Estimated by a model fitted to DFT

WC-type MoP (10$\bar{1}$1)/hexagonal SrAg$_5$ (11$\bar{2}$1) interface
functional: ML-predicted r2SCAN+rVV10
ideal work of separation (W$_{sep}$): 2.2 J m-2

tetragonal CuAl$_2$ (211)/fcc Ni (100) interface
functional: ML-predicted r2SCAN+rVV10
ideal work of separation (W$_{sep}$): 4.6 J m-2